Machine-learning estimates, not calculations

Q: What does surrogate r2SCAN+rVV10 give for Hf₅Te₄(110) (I4/m) grown on ZrO₂(110) (P2₁/c) (remark: this method failed a lab check: work of separation)?
A: The work of separation is 1.19 J/m².

Task: estimate the surrogate r2SCAN+rVV10 result for TaB(001) (Cmcm) grown on NbRu(110) (P4/mmm).
Answer: work of separation 5.68 J/m²

Task: estimate the surrogate r2SCAN+rVV10 result for Ir₃Si(110) (I4/mcm) grown on Co₂FeAl(110) (Fm3̄m).
Answer: work of separation 4.95 J/m²

Task: estimate the surrogate r2SCAN+rVV10 result for the C(110) (diamond structure)–Sr(111) interface (remark: this method failed its lab check).
Answer: work of separation 2.59 J/m²

Task: estimate the surrogate r2SCAN+rVV10 result for CaBr₂(010) (Pnnm) grown on BaAgP(101̄0) (P6₃/mmc).
Answer: work of separation 0.42 J/m²

Q: What does surrogate r2SCAN+rVV10 give for IrO₂(110) (P4₂/mnm) grown on WC(101̄0) (P6̄m2)?
A: The work of separation is 2.38 J/m².

Task: estimate the surrogate r2SCAN+rVV10 result for FeRh(100) (Pm3̄m) grown on NdB₆(111) (Pm3̄m).
Answer: work of separation 3.14 J/m²

Q: What does surrogate r2SCAN+rVV10 give for KErS₂(0001) (R3̄m) grown on Rb₂TeCl₆(111) (Fm3̄m)?
A: The work of separation is 0.32 J/m².

Q: What does surrogate r2SCAN+rVV10 give for TiGa₃(101) (I4/mmm) grown on Rh(100) (Fm3̄m)?
A: The work of separation is 4.7 J/m².

Q: What does surrogate r2SCAN+rVV10 give for the HfC(001) (rock salt type)–Pb(111) interface (remark: this method has passed no lab check, and failed one on pairs that react)?
A: The work of separation is 1.42 J/m².

Q: What does surrogate r2SCAN+rVV10 give for AuSn(0001) (P6₃/mmc) grown on Zr₃AlN(001) (Cmcm)?
A: The work of separation is 2.99 J/m².

Task: estimate the surrogate r2SCAN+rVV10 result for Co₂Si(100) (Pnma) grown on Pd₂₀Te₇(112̄0) (R3̄).
Answer: work of separation 3.16 J/m²

Task: estimate the surrogate r2SCAN+rVV10 result for Pm-3m SrZrO3(110) on Fm-3m K2Te(110).
Answer: work of separation 0.77 J/m²

Task: estimate the surrogate r2SCAN+rVV10 result for Pm-3m ScRh3(100) on P-31m PbSb2O6(10-12) (remark: this method failed a lab check: work of separation).
Answer: work of separation 2.94 J/m²

Task: estimate the surrogate r2SCAN+rVV10 result for Pm-3m Ti3InN(110) on Pm-3m PrMg(100).
Answer: work of separation 2.62 J/m²

Q: What does surrogate r2SCAN+rVV10 give for Ag₂O₃(110) (Fdd2) grown on Ag₅SbS₄(110) (Cmc2₁)?
A: The work of separation is 1.85 J/m².